Estimates for ideal, clean interfaces

estimated r2SCAN+rVV10 run on D0a Cu₃Al(001)/orthorhombic Ru₅Si₃(100) finished: work of interfacial separation = 3.91 J m⁻²
estimated r2SCAN+rVV10 run on tetragonal LaOBr(001)/tetragonal AgLaOS(001) finished: work of interfacial separation = 0.55 J m⁻²